Estimates for ideal, clean interfaces

According to ML-r2SCAN+rVV10, the La$_{2}$BiO$_{2}$ (101)/SmSI (0001) interface (remark: this method failed a lab check: work of separation) has an ideal work of separation of 0.64 J/m^2.
According to ML-r2SCAN+rVV10, the ZrS (001)/SrTe (100) interface (remark: this method failed a lab check: work of separation) has an ideal work of separation of 0.36 J/m^2.
According to ML-r2SCAN+rVV10, the PtAs$_{2}$ (110)/MgGeP$_{2}$ (001) interface has an ideal work of separation of 1.83 J/m^2.
According to ML-r2SCAN+rVV10, the LaRh$_{2}$ (110)/TaB$_{2}$ (0001) interface has an ideal work of separation of 4.58 J/m^2.
At the ML-r2SCAN+rVV10 level, P63/mcm Sc5Ge3(0001) on P63mc CdS(0001)A (remark: this method failed a lab check: work of separation) shows an ideal work of separation of 2.19 J/m^2.
According to ML-r2SCAN+rVV10, the ScS (100)/SrMnO$_{3}$ (110) interface (remark: this method failed a lab check: work of separation) has an ideal work of separation of 2.04 J/m^2.
At the ML-r2SCAN+rVV10 level, the NiMnSb (100)/cubic ZnS (110) interface (remark: this method failed a lab check: work of separation) shows an ideal work of separation of 1.2 J/m^2.
According to ML-r2SCAN+rVV10, the VB (010)/Co$_{2}$Si (001) interface has an ideal work of separation of 4.98 J/m^2.